Surrogate-model predictions for materials that may not exist:

Q: What does ML-r2SCAN+rVV10 give for P63/mmc Ti2AlC(0001) on a P-421c Pd4S(100) substrate (remark: this method failed a lab check)?
A: The work of separation is 5.31 J/m2.

Task: estimate the ML-r2SCAN+rVV10 result for F-43m ZnTe(111)A on a Fm-3m PrN(100) substrate (remark: this method failed a lab check).
Answer: work of separation 1.04 J/m2

Task: estimate the ML-r2SCAN+rVV10 result for P42/mnm MgF2(101) on Pmn21 Cu2CdSiS4(010) (remark: this method failed a lab check).
Answer: work of separation 0.37 J/m2

Task: estimate the ML-r2SCAN+rVV10 result for F-43m GaP(110) on a P21/m HfS3(001) substrate (remark: this method failed a lab check).
Answer: work of separation 0.24 J/m2

Q: What does ML-r2SCAN+rVV10 give for Fm-3m BaTe(100) on Pnma IrGe(011) (remark: this method failed a lab check)?
A: The work of separation is 0.88 J/m2.

Task: estimate the ML-r2SCAN+rVV10 result for Pm-3m TiIr3(110) on a Cmce Bi2TeO6(010) substrate, coincidence cell 2 (remark: this method failed a lab check).
Answer: work of separation 3.07 J/m2

Task: estimate the ML-r2SCAN+rVV10 result for Pnma LaAsTe(001) on P63mc ZnO(11-20) (remark: this method failed a lab check).
Answer: work of separation 1.21 J/m2

Task: estimate the ML-r2SCAN+rVV10 result for Fm-3m HfN(100) on a Cmc21 Cs2S3(010) substrate, coincidence cell 2 (remark: this method failed a lab check).
Answer: work of separation 0.96 J/m2